antifluorite Rh2P(110) on an orthorhombic PbBr2(001) substrate, fit 2 by ML-r²SCAN+rVV10 with HSE06 band edges (remark: this method failed a lab check) → Schottky barrier to the conduction band 1.00 eV
CuSm2RbSe4 (Cmcm, No. 63) by ML-r²SCAN+rVV10 → CBM effective mass 0.60 m_e
BaCa2Y6O12 (P-6) by ML-r2SCAN → isotopically pure average lattice thermal conductivity at 300 K (r2SCAN, BTE) 3.15 W/(m K)
As(01-12)/1L-h-BN junction by ML-r²SCAN+rVV10 → work of adhesion W_adh for rigid separation 0.29 J/m^2
Bi2Cd6Sc7N4O15 (P-6m2, No. 187) by ML-r2SCAN → predicted Eg 0.00 eV
cubic SnF3(110) with a cubic Lu2Ti2O7(100) overlayer by ML-r²SCAN+rVV10 (remark: this method failed a lab check) → W_sep 1.34 J/m^2
Fe(110) on Hf-ended orthorhombic perovskite-type SrHfO3(101) by ML-r²SCAN+rVV10 (remark: this method failed a lab check) → W_sep 1.77 J/m^2
AgGaNa3K2P3 (C2/c, No. 15) by ML-r2SCAN (remark: without LO-TO splitting) → ω_max(Γ) 343 cm^-1
InSrF5 (C2/c, No. 15) by ML-DD-r²SCANH with spin-orbit coupling → predicted Eg 10.56 eV
Ga4Dy3Sm2 (P2_1/c, No. 14), (101) face by ML-r2SCAN → surface energy γ 1.21 J/m^2
ZnNiO2 (R-3m) by ML-r²SCAN, quasi-harmonic to first order → average linear CTE at 300 K (r2SCAN) 11.6 ppm/K
amorphous Y2O3/TiO2-doped SiO2 (11.1 mol% Y2O3 and 10 mol% TiO2) by an ML model of a learned potential → ρ_mass 2.83 g/cm³
CoSe2O6F2 (P-1, No. 2) by ML-r²SCAN+rVV10 → predicted Eg 1.61 eV
Hg0.5625Zn0.4375S0.9375Te0.0625/Al0.625In0.375As interface, coherently strained to (001)-oriented InP by ML-HSE06 with spin–orbit coupling (remark: this method failed a lab check) → valence-band offset (Hg0.5625Zn0.4375S0.9375Te0.0625 minus In0.375Al0.625As) -0.38 eV
Zn3V (Pm-3m, No. 221), (211) face by ML-r2SCAN → work function φ 4.19 eV
Pd3B2 (P63/mmc), (0001) surface by ML-r²SCAN+rVV10 → work function φ 4.60 eV
TaY7Si8O28 (P1, No. 1) by ML-HSE06 → predicted Eg 2.14 eV
monoclinic TaON(100) with a tetragonal Pd4Se(001) overlayer by ML-r²SCAN+rVV10 (remark: this method failed a lab check) → W_sep 1.70 J/m^2
CsSb2Se3 (Pnma, No. 62), Br dopant on a Se site (Br_{Se}) by ML-r²SCAN+rVV10 with HSE06 band edges (remark: further charges may be stable) → acceptor ionization energy (0/−1) 1.32 eV
MnCaGe3 (I4mm, No. 107) by ML-r2SCAN → formation energy per atom -0.27 eV per atom
SrGeO3/LaScO3 on NdGaO3(001) by an ML model of a dielectric-dependent hybrid with spin–orbit coupling (remark: this method failed a lab check) → conduction-band offset (LaScO3 minus SrGeO3) 3.85 eV
Ge(001)/PdPb2 interface by ML-r2SCAN → interface energy per unit area 0.59 J/m^2
3C-SiC(001)/Pt2Ge interface by ML-r2SCAN → interface energy per unit area 0.36 J/m^2
Cu2ThRh2O7 (C2/m) by ML-r2SCAN → ε_elec from r2SCAN 8.1